ML estimates for possibly hypothetical materials:

ML-r2SCAN+rVV10 with HSE06 band edges run on Fm-3m AgBr(110) on P21/c La2Si2O7(011) finished: conduction band offset (AgBr relative to La2Si2O7) = -3.60 eV
ML-r2SCAN shifted to the HSE06 gap run on Co2MnK2Se6 [#12] finished: direct absorption edge (α = 10 μm⁻¹) = 1.36 eV
ML-r²SCAN run on GaRhMo3La [#10] finished: 44 component of the elastic stiffness tensor in Voigt notation = 51.2 GPa
ML-r2SCAN+rVV10 run on Ag (100)/Co2FeAl (110) interface finished: work function difference (Ag minus Co2FeAl) = -0.54 eV
ML-r²SCAN run on Rb2IF7 [#15] finished: hole effective mass along the c axis = 15.4 mₑ
ML-r²SCAN run on ZrSb2Te3As4Rh [P-62m] finished: Fermi-level density of states = 0.402 per eV per atom
ML-r2SCAN+rVV10 run on Ag3Bi3Te2S4 [Pmc21], at 300 K finished: lattice heat conductivity = 0.52 W m-1 K-1
ML-r²SCAN run on In11K8 [#167] finished: ρ × λ (best axis) = 71 ×10⁻¹⁶ Ω m²
ML-r²SCAN run on HfCu2Si [#63] finished: ε″(633 nm) = 24.1
ML-r2SCAN+rVV10 run on Sn2AsSe2 [#225] finished: Fermi-level density of states = 0.337 per eV per atom
ML-r2SCAN+rVV10 run on NdSr2NaGe4O12 [#111] finished: ρ_calc = 4.93 g/cm^3
ML-r²SCAN run on CuCa2Ge3 [#113] finished: longitudinal sound velocity = 4.95 km/s
ML-r2SCAN+U run on MoRuF6 [#148] finished: m* of holes parallel to the (001) plane = 8.8 mₑ
ML-r²SCAN run on Ga6Al4O15 [C2/m] finished: average phonon wavenumber = 433 cm⁻¹
ML-r²SCAN run on Ta7VCu16Ag8Se32 [Pma2] finished: 12 component of the elastic stiffness tensor in Voigt notation = 27 GPa
ML-r2SCAN+rVV10 run on SnCdSbAs [#2] finished: lattice vibrational free energy at 600 K = -217 meV/atom